Surrogate-model predictions

- alpha-Al2O3 [R-3c], pair made of Mn incorporated on the Al sublattice and Cu incorporated on the Al sublattice: ML-estimated HSE06 association energy for Cu(Al) (q = -1) + Mn(Al) (q = +1) ⇌ (Cu(Al)–Mn(Al)) (q = 0) (positive if bound) 0.92 eV